Estimates, from a fitted model

Columns: ML-estimated energy gap [eV]; ML-estimated room-temperature thermal conductivity [W/m·K]; ML-estimated volume per atom [Å³]
Sb2Sn0.4Te5Ge1.6 = 0.46, 0.51, 30
Na4GeSe4 = 2.47, 0.97, 26
Ni0.9Co0.1I2 = 2.13, 1.66, 30
TeSbF = 1.31, 1.63, 25
P11Au3 = 0.92, 5.6, 19.6
B0.85In0.15Sb = 1.09, 32.6, 19.7
AlNi2P3O11 = 4.71, 4.24, 11.0
AlAg(PO3)2 = 5.27, 2.56, 11.5
LiBi0.06Sb0.94Te2 = 0.18, 0.79, 28
ZnGeSb2 (space group I-42d, No. 122) = 0.53, 7.1, 28
KAlGeSe4 = 2.53, 1.08, 29
Zn1.9Cd0.1GeO4 = 4.47, 5.7, 13.4
Ga5Sb3Se3 = 1.05, 3.81, 26
MnGaF5 (space group C2/c, No. 15) = 6.45, 2.77, 12.7
P1.92V0.08O3 = 2.96, 3.70, 15.3
Ho0.59Dy0.41FeO3 = 1.92, 3.76, 11.4